These calculated values have been blurred a little, so none is exact.

When Zr-site Ge adjacent to Zr-site Hf in baddeleyite (zirconium oxide) is treated with approximate HSE06, the pairing energy for neutral pair from neutral constituents (> 0 is attractive) is about -0.29 eV.
The approximate HSE06 value of the pairing energy for neutral pair from neutral constituents (> 0 is attractive) for W-site Mo adjacent to S-site O in 2H-tungsten(IV) sulfide (P63/mmc, No. 194) is -0.49 eV.
The pairing energy for neutral pair from neutral constituents (> 0 is attractive) that approximate HSE06 assigns to Ga-site B adjacent to As-site Si in zincblende gallium monoarsenide (remark: B_Ga–Si_As(-1) can rearrange into a lower defect) is 0.4 eV.
For Hf-site Ti adjacent to a vacancy on the O sublattice in ferroelectric orthorhombic hafnium dioxide, the approximate HSE06 pairing energy for neutral pair from neutral constituents (> 0 is attractive) is about 0.66 eV.
For O-site F adjacent to a vacancy on the O sublattice in ferroelectric orthorhombic hafnium dioxide, the approximate HSE06 pairing energy for neutral pair from neutral constituents (> 0 is attractive) is 0.3 eV.
Density functional theory with approximate HSE06 puts the pairing energy for neutral pair from neutral constituents (> 0 is attractive) for Mg-site Li adjacent to interstitial H in MgO (magnesium monoxide) (Fm-3m, No. 225) at 5.99 eV.
We report the approximate HSE06 pairing energy for neutral pair from neutral constituents (> 0 is attractive) for O-site F adjacent to a vacancy on the Si sublattice in HfSiO4 (hafnium(IV) silicate) (I41/amd, No. 141) (remark: the host may rearrange around F_O–v_Si(0); F_O–v_Si can rearrange into a lower defect; v_Si(0) can rearrange into a lower defect; v_Si can rearrange into a lower defect) as about 6.48 eV.
Based on approximate HSE06, the pairing energy for neutral pair from neutral constituents (> 0 is attractive) for Al-site Be adjacent to a vacancy on the Al sublattice in 2H-aluminium nitride (remark: Be_Al–v_Al can rearrange into a lower defect; v_Al can rearrange into a lower defect) is estimated at 1.0 eV.
If you need the pairing energy for neutral pair from neutral constituents (> 0 is attractive) for a substitutional Ge atom adjacent to interstitial O in c-elemental silicon, approximate HSE06 gives -0.48 eV.
For Al-site Sc adjacent to a vacancy on the N sublattice in wurtzite aluminium nitride (P63mc, No. 186), the pairing energy for neutral pair from neutral constituents (> 0 is attractive) expected from approximate HSE06 is 0.90 eV.
The table lists the approximate HSE06 pairing energy for neutral pair from neutral constituents (> 0 is attractive) for Al-site Hf adjacent to Al-site Y in alpha-aluminium oxide (R-3c, No. 167) as 0.8 eV.
Next is Ga-site Al adjacent to N-site F in alpha-gallium mononitride, where approximate HSE06 puts the pairing energy for neutral pair from neutral constituents (> 0 is attractive) at about 0.6 eV.
For a vacancy on the O sublattice adjacent to interstitial H in wurtzite beryllium monoxide (P63mc, No. 186), the approximate HSE06 pairing energy for neutral pair from neutral constituents (> 0 is attractive) is 2.7 eV.
